Crystal; Symmetry; Theory; Distance to the next valence band [eV]
BiPdMo2O8; P1, #1; ML-DFT (r2SCAN); 0.653
MoHKSe4O; P-1, #2; ML-r2SCAN+rVV10; 0.092